According to ML-r²SCAN, trigonal KSr₃Y(PO₄)₃F (P-3) has a predicted gap slope with log volume of -5.94 eV.
According to ML-r²SCAN+U, rhombohedral CdWF₆ (R-3) has a predicted gap slope with log volume of 0.03 eV.
According to ML-r²SCAN+rVV10, trigonal HgAlPSe (P3₁) has a predicted gap slope with log volume of -4.47 eV.
At the ML-r²SCAN+U level, monoclinic Ba₅Co₅O₁₄ (C2/m) shows a predicted gap slope with log volume of 1.41 eV.
At the ML-r²SCAN level, monoclinic LiBi₂IrO₆ (P2₁/c) shows a predicted gap slope with log volume of 0.79 eV.
At the ML-r²SCAN level, triclinic RbLi₂TiPO₇ (P-1) shows a predicted gap slope with log volume of -1.61 eV.
According to ML-r²SCAN+rVV10, triclinic Ge₂₇H₂₀V₂O₃ (P1) has a predicted gap slope with log volume of 0.50 eV.
At the ML-r²SCAN+rVV10 level, hexagonal AsF₅ (arsenic pentafluoride) (P6₃/mmc) shows a predicted gap slope with log volume of 0.65 eV.
At the ML-r²SCAN level, rhombohedral Sr₆LaSb(BO₃)₆ (R-3) shows a predicted gap slope with log volume of 0.42 eV.
According to ML-r²SCAN+U+rVV10, triclinic C₂H₁₄Cu₂N₂O₁₀P₂ (P1) has a predicted gap slope with log volume of 0.23 eV.
According to ML-r²SCAN, ScF3 (Pm-3m) has a predicted gap slope with log volume of -4.79 eV.
At the ML-r²SCAN+rVV10 level, orthorhombic BaAgScSe₃ (Cmcm) shows a predicted gap slope with log volume of 1.35 eV.
According to ML-r²SCAN+rVV10, monoclinic Li₂CeSe₃ (C2/m) has a predicted gap slope with log volume of 0.21 eV.
At the ML-r²SCAN level, rhombohedral Ba₃Cr₂O₆N₂ (R-3m) shows a predicted gap slope with log volume of -0.40 eV.
At the ML-r²SCAN+rVV10 level, orthorhombic Mg₂HgZnS₄ (Pmn2₁) shows a predicted gap slope with log volume of -3.26 eV.
At the ML-r²SCAN level, monoclinic BaZn₂O₃ (Cc) shows a predicted gap slope with log volume of -2.28 eV.
At the ML-r²SCAN level, orthorhombic Na₂LiGaAs₂ (Cmce) shows a predicted gap slope with log volume of -3.98 eV.
According to ML-r²SCAN, tetragonal AgZn₂AsO₄ (I-42m) has a predicted gap slope with log volume of -0.66 eV.
According to ML-r²SCAN, Ba4Bi(CN2)N3 (P21/c) has a predicted gap slope with log volume of 0.44 eV.
At the ML-r²SCAN level, AuAlSe2 (P63/mmc) shows a predicted gap slope with log volume of 2.30 eV.
According to ML-r²SCAN, monoclinic Na₃NdY₃Sn₃PS₁₀ (C2) (remark: 4f levels left out) has a predicted gap slope with log volume of 3.69 eV.
At the ML-r²SCAN+U level, orthorhombic MgGaCrO₄ (Imma) shows a predicted gap slope with log volume of -3.71 eV.
According to ML-r²SCAN+rVV10, C13H9FOSe (P21) has a predicted gap slope with log volume of 1.33 eV.
At the ML-r²SCAN level, monoclinic Mg₂Pt₃S₈ (C2/m) shows a predicted gap slope with log volume of 0.84 eV.